Machine-learning estimates for materials that may not exist (not first-principles results)

[ML-r²SCAN] NaAsS2 in C2/c: bulk modulus = 19.9 GPa